At the ML-r2SCAN level, Y35Lu5Co16Te7Se in I-4 shows an imaginary part of the dielectric function at 633 nm of 17.3.
According to ML-r2SCAN, La15Mn4Ag6Au35 in P4/mmm has an imaginary part of the dielectric function at 633 nm of 14.7.
According to ML-r2SCAN, IrPdRh8 in I4/m has an imaginary part of the dielectric function at 633 nm of 32.5.
At the ML-r2SCAN level, Sc₂Pd₄OAl in P4/mmm, no. 123 shows an imaginary part of the dielectric function at 633 nm of 10.0.
According to ML-r2SCAN, SnPt₆Mn in P4/mmm, no. 123 has an imaginary part of the dielectric function at 633 nm of 33.4.
According to ML-r2SCAN, La3Y4Ga3Cu5 in Amm2 has an imaginary part of the dielectric function at 633 nm of 15.8.
According to ML-r2SCAN, In₅Ru₂Ba₂ in Fd-3m, no. 227 has an imaginary part of the dielectric function at 633 nm of 13.4.
At the ML-r2SCAN level, AlCu₃La₂ in P6₃/mmc, no. 194 shows an imaginary part of the dielectric function at 633 nm of 25.6.
At the ML-r2SCAN level, Ga₂IrMnIn in I-4m2, no. 119 shows an imaginary part of the dielectric function at 633 nm of 19.5.
At the ML-r2SCAN+rVV10 level, Li3La6Mg3W in P-3m1 shows an imaginary part of the dielectric function at 633 nm of 17.8.
At the ML-r2SCAN+rVV10 level, AlIrBa₂N in P4/mmm, no. 123 shows an imaginary part of the dielectric function at 633 nm of 9.7.
At the ML-r2SCAN level, Sc₄AuTe₂S in P2/m, no. 10 shows an imaginary part of the dielectric function at 633 nm of 10.1.